{"compound": "orthorhombic In₂AlP₃", "space_group": "Cmc2₁", "method": "ML-DFT (r2SCAN)", "optical dielectric constant calculated with r2SCAN": 8.7}
{"compound": "a-SiNbHfOxNy (Si:Nb:Hf = 66:23:11, O:N = 66:34)", "method": "ML-r²SCAN+rVV10", "remark": "a learned potential made the glass", "E-modulus [GPa]": 118}